# Neural-network predictions for materials that may not exist (not calculations)

We ran ML-r2SCAN on Ga<sub>3</sub>Ni<sub>4</sub>Sr<sub>2</sub>V (P-4m2) and found that its elastic constant C<sub>44</sub> is 42.6 GPa. When As<sub>6</sub>OPd<sub>14</sub>Se<sub>13</sub> (P1) is calculated with ML-r2SCAN, the elastic constant C<sub>44</sub> is 24.4 GPa. We ran ML-r2SCAN on Be<sub>3</sub>Ge<sub>3</sub>Ru<sub>13</sub>Zr<sub>9</sub> (C2) and found that its elastic constant C<sub>44</sub> is 91.7 GPa. We ran ML-r2SCAN on GeMo<sub>3</sub>Tc<sub>4</sub> (Im-3m) and found that its elastic constant C<sub>44</sub> is 110.9 GPa. We ran ML-r2SCAN+rVV10 on AlBa<sub>3</sub>Ge<sub>2</sub>Lu<sub>3</sub>S<sub>5</sub>Se<sub>7</sub> (P6<sub>3</sub>) and found that its elastic constant C<sub>44</sub> is 23.2 GPa. When Ga<sub>2</sub>O<sub>10</sub>STi<sub>3</sub> (C2/m) is calculated with ML-r2SCAN+U, the elastic constant C<sub>44</sub> is 59.8 GPa. When C<sub>9</sub>H<sub>10</sub>N<sub>2</sub>F (P-1) is calculated with ML-r2SCAN+rVV10, the elastic constant C<sub>44</sub> is 6.6 GPa. When CrO<sub>4</sub>Rb<sub>3</sub> (Pm) is calculated with ML-r2SCAN+U, the elastic constant C<sub>44</sub> is 15.5 GPa. When Ca<sub>3</sub>IrNa (P-1) is calculated with ML-r2SCAN+rVV10, the elastic constant C<sub>44</sub> is 10.0 GPa. When GeIrV<sub>6</sub> (Pm-3) is calculated with ML-r2SCAN, the elastic constant C<sub>44</sub> is 97.5 GPa. We ran ML-r2SCAN on C<sub>2</sub>Cu (Pnnm) and found that its elastic constant C<sub>44</sub> is 35.4 GPa. We ran ML-r2SCAN+rVV10 on Al<sub>2</sub>SiSnSr (I4) and found that its elastic constant C<sub>44</sub> is 24.9 GPa. We ran ML-r2SCAN on La2Zn9Ir3Rh2 (Cmmm) and found that its elastic constant C<sub>44</sub> is 45.3 GPa. When PdRh<sub>5</sub>V<sub>6</sub> (I-43m) is calculated with ML-r2SCAN, the elastic constant C<sub>44</sub> is 105.2 GPa. We ran ML-r2SCAN+rVV10 on C<sub>4</sub>H<sub>10</sub>AlClN<sub>2</sub>O (P-1) and found that its elastic constant C<sub>44</sub> is 6.3 GPa. When Po<sub>2</sub>Y (C2/m) is calculated with ML-r2SCAN+rVV10, the elastic constant C<sub>44</sub> is 19.8 GPa.